| Crystal | Space group | Functional | Remark | Bandgap calculated with spin–orbit coupling (SOC) [eV] |
|---|---|---|---|---|
| Mn-Ru-Rh compound Mn2Ru3Rh | P63/mmc, no. 194 | ML-DFT-r2SCAN | - | 0.0 |
| ErAsPH6Ir2 | P-1, no. 2 | ML-HSEsol | 4f levels left out | 1.2 |
| Lu4O(NbO3)(OH)9 | P21, no. 4 | ML-DFT-HSE06 | - | 5.4 |
| ordered Cd0.5Zn0.5Se | P-4m2, no. 115 | ML-HSE06+D3 | - | 1.8 |